Surrogate-model predictions

ML-predicted HSE06 gives the (O_{i} + Cl_{O}) complex in corundum (alumina) a binding energy (positive if they attract) (Cl_O(+1) + O_i(+1) → Cl_O–O_i(+2)) of -0.07 eV.
ML-HSE06 gives the (Ni_{i} + Sr_{Hf}) complex in monoclinic hafnium oxide (P2_1/c, no. 14) a binding energy (positive if they attract) (Sr_Hf(-1) + Ni_i(+2) → Sr_Hf–Ni_i(+1)) of 1.76 eV.
ML-estimated HSE06 predicts that the (Se_{O} + Hf_{Zr}) complex in m-zirconia has a binding energy (positive if they attract) (Hf_Zr(0) + Se_O(+4) + h⁺ → Hf_Zr–Se_O(+5)) of 0.07 eV.